Estimates, from a fitted model

# ML-estimated band gap [eV]; ML-estimated static relative permittivity
Sr2.1Ba0.9GeSb2Se8: 1.29 23.1
CrSbS4: 1.01 26.5
SrSi3B2O10: 7.72 6.5
CeNiO3: 2.02 21.0
AgBiPbS1.51Se1.49: 0.54 97
ZnS0.92Te0.08: 3.25 8.7
HoP0.5As0.5O4: 6.47 9.1
Eu2ZnRe2S6O: 1.16 12.9
Na3SmAs2S8: 2.24 10.7
EuCdGeTe4: 1.36 14.5
PbS0.04Se0.96: 0.23 256
ZnSrS2: 3.31 11.5
YS2: 2.16 14.0
FePS0.99Te0.01: 0.19 27.9
Cu2ZnSn0.36Si0.64S4: 2.24 9.2
ScCuBa0.002Ca0.008O2: 3.90 11.5
BiSeOs: 0.29 30.2
Bi0.85Sb0.15F3: 4.21 33.0
CoCl0.8F1.2: 4.63 5.6
Ta0.5Nb1.5O5: 3.37 41.6
Mg2SiSnH4: 1.79 14.1
Ag0.6Cu0.4Bi6Te9: 0.25 76
LaCa0.2Mn0.8AsO: 0.94 22.5
EuMo2BO9: 2.93 10.0
Rb3Ce2Al3S6O22: 3.93 6.9
BaNiSO: 1.03 18.7
Cs3O32Ta9Zr4: 3.85 70
YbCeSe2.55S0.45: 1.22 18.5
Sr0.1Ba0.9H2: 3.51 10.6
As2Sn0.03Os0.97: 0.87 27.9
CsScS2: 3.18 13.0
Ba3GaN3: 1.12 20.3